Machine-learning estimates, not calculations

When molybdenum on the zirconium site paired with the nitrogen interstitial in monoclinic ZrO2 is calculated with surrogate HSE06 (remark: shallow levels aren't counted), the (+/0) defect level above the top of the valence band is 2.85 eV.
When Pd on Si's site next to W on Si's site in 3C-SiC (F-43m) is calculated with ML-estimated HSE06 (remark: shallow levels aren't counted), the (2+/+) defect level above the top of the valence band is 0.06 eV.
We ran estimated HSE06 on Y on Ga's site next to a vacancy of N in wurtzite GaN (P63mc) (remark: shallow levels aren't counted) and found that its (+/0) defect level above the top of the valence band is 2.7 eV.
When calcium on the aluminum site paired with molybdenum on the aluminum site in alpha-Al2O3 (R-3c) is calculated with ML-predicted HSE06 (remark: shallow levels aren't counted), the (-/2-) defect level above the top of the valence band is 6.71 eV.